Cr in Im-3m, dilute Cu solute; ML-r2SCAN; heat of solution from its element 0.90 eV
F$_6$GaNi in P-1; ML-r2SCAN+U; hole mass 6.5 m_e